* Au alloyed with Nb (T = 850 K): ML-DFT-r2SCAN free energy change per solute atom on segregation from the bulk to grain boundaries -0.19 eV
* Ni alloyed with Zr (T = 650 K): ML-DFT-r2SCAN free energy change per solute atom on segregation from the bulk to grain boundaries -1.13 eV
* Co alloyed with Sc (T = 700 K): ML-DFT-r2SCAN free energy change per solute atom on segregation from the bulk to grain boundaries -0.78 eV
* Rh alloyed with Pd (T = 550 K): ML-DFT-r2SCAN free energy change per solute atom on segregation from the bulk to grain boundaries -0.24 eV
* Al alloyed with N (T = 450 K): ML-DFT-r2SCAN free energy change per solute atom on segregation from the bulk to grain boundaries -0.39 eV
* Al alloyed with As (T = 650 K): ML-DFT-r2SCAN free energy change per solute atom on segregation from the bulk to grain boundaries -0.48 eV
* Ru alloyed with Bi (T = 600 K): ML-DFT-r2SCAN free energy change per solute atom on segregation from the bulk to grain boundaries -1.05 eV
* Hf in Ru at 400 K: ML-DFT-r2SCAN free energy change per solute atom on segregation from the bulk to grain boundaries -0.50 eV